Estimates for ideal, clean interfaces

1. film of ZrIr₃(111) on FeSe₂(001): ML-predicted r2SCAN+rVV10 (remark: this method failed a lab check: work of separation) work of separation 2.86 J/m²
2. film of Al(111) on V₃Sn(100): ML-predicted r2SCAN+rVV10 work of separation 3.23 J/m²
3. film of Cu(100) on AgLaOS(001): ML-predicted r2SCAN+rVV10 (remark: this method failed a lab check: work of separation) work of separation 1.84 J/m²
4. Ibam SiSe2(010) on Pa-3 PtP2(100): ML-predicted r2SCAN+rVV10 work of separation 0.45 J/m²